At the ML-r²SCAN+rVV10 level, the (0 0 1) PtS4Sn surface in P2/m, No. 10 (from the bulk band edges) shows a valence band maximum below the vacuum level of 6.4 eV.
According to an ML model of the study of a defect (r²SCAN+rVV10, against HSE06's band edges, with one trapped carrier's self-interaction removed), an Au atom occupying a Be lattice site in BeMg3Se4 in Pmn2_1, No. 31 (remark: further charges may be stable) has an E_f(defect) at EF = (EV + EC)/2 for the most favorable chemical potentials of 0.8 eV.
At the ML-HSE06 hybrid DFT level, B3LiN6Th2 in C2/c, No. 15 shows a predicted energy gap of 3.1 eV.
At the ML-r2SCAN meta-GGA level, the (01-11) Al2C2Ca surface in P-3m1, No. 164 shows a surface energy γ of 1.3 J/m^2.
At the ML-RPBE level, the (021) surface of BaCa3O4 in Cmmm shows a RPBE-calculated nitrogen adsorption energy ΔE_N* of 2.2 eV.
At the ML-HSE06+SOC level, In0.3125Ga0.6875As/Hg0.1875Zn0.8125Se0.0625Te0.9375 on InP(110) (remark: this method failed a lab check) shows a valence band offset (first layer relative to the second layer) of -0.2 eV.
At the ML-r2SCAN meta-GGA level, Ag15InMg4 in P4/mmm, No. 123 shows an E_f of -0.1 eV/atom.
According to ML-r²SCAN+rVV10, amorphous 41.8In2O3–53.9SnO2–4.3SiO2 (mol%) (remark: a learned potential made the glass) has a Young's modulus of elasticity of 114 GPa.